Approximate values from a learned model for real and hypothetical materials (not simulated directly):

| Crystal | Symmetry | Functional | Resistivity at 300 K [μΩ cm] |
|---|---|---|---|
| perovskite CaNiH3 | - | ML-DFT-PBEsol | 3.12 |
| tetragonal La2Zn13Co6Pd10Rh | P4/mmm, no. 123 | ML-DFT-r2SCAN | 23.0 |
| monoclinic NiBi2 | C2/m, no. 12 | ML-PBEsol + spin-orbit coupling | 39.8 |
| FeCo7Ni2 | P-1 | ML-DFT-r2SCAN | 4.25 |
| orthorhombic Y4Sc8S9 | Cmmm, no. 65 | ML-DFT-r2SCAN | 63 |
| trigonal Ce2ScAl6 | P3m1, no. 156 | ML-DFT-r2SCAN | 60 |
| orthorhombic Zr9Ga3Si3Ge2 | P2221, no. 17 | ML-DFT-r2SCAN | 101 |
| monoclinic CoLa | P21/m, no. 11 | ML-DFT-PBEsol | 95 |
| Nb2V7Cu3Sb3As6 | Pnma | ML-DFT-r2SCAN | 120 |
| hexagonal BaAuSb | P-6m2, no. 187 | ML-PBEsol + spin-orbit coupling | 62 |
| monoclinic Nb4Ga3Ni6B8 | Cc, no. 9 | ML-DFT-PBEsol | 47 |
| HfSi | Cmcm | ML-DFT-r2SCAN | 15.7 |